Machine-learning estimates, not calculations

* body-centered tetragonal In(110) on top of fluorite CaF₂(111): estimated r2SCAN+rVV10 (remark: this method failed a lab check: work of separation) work of separation 0.27 J/m²
* tetragonal Mo₃B₂(201) on top of cubic TiN(100): estimated r2SCAN+rVV10 work of separation 2.36 J/m²
* tetragonal CoPt(101) on top of tetragonal Zr₂Ni(211): estimated r2SCAN+rVV10 work of separation 4.51 J/m²
* L10 MnPt(110) on top of B2 HoRh(111): estimated r2SCAN+rVV10 work of separation 3.45 J/m²
* A15 Nb₃Au(100) on top of orthorhombic BaI₂(100): estimated r2SCAN+rVV10 (remark: this method failed a lab check: work of separation) work of separation 1 J/m²
* Im-3m Ta(100) on R-3m MgCN2(01-12): estimated r2SCAN+rVV10 (remark: this method failed a lab check: work of separation) work of separation 1.7 J/m²
* tetragonal ZrO₂(100) on top of orthorhombic AlGaN₂(100) [wurtzite (11-20)]: estimated r2SCAN+rVV10 work of separation 2.11 J/m²
* orthorhombic YSi(010) on top of cubic antiperovskite Ca₃PN(110): estimated r2SCAN+rVV10 (remark: this method failed a lab check: work of separation) work of separation 1.28 J/m²